# Machine-learning estimates

With ML-r2SCAN, we obtain for a single Nb ↔ C site swap in Nb6C [P-1, no. 2] (charge: 0) a site-exchange energy for two neighboring atoms of 4.26 eV.
With ML-r2SCAN+rVV10, we obtain for Sb and S on each other's sites in AuSbS4 [P-1] (charge: 0) a site-exchange energy for two neighboring atoms of 1.93 eV.